Estimates from a network trained on simulations for materials that may not exist:

crystal, symmetry, functional, orientation-averaged linear expansion coefficient α(300 K) [ppm/°C]
YLa2Sn2, "I4/mmm, #139", ML-r2SCAN meta-GGA, 11.1